Surrogate-model predictions

Q: What does ML-r2SCAN+rVV10 give for a film of orthorhombic SiSe2(100) on tetragonal MgF2(100)?
A: The work per unit area to separate the interface into two free surfaces is 0.16 J/m^2.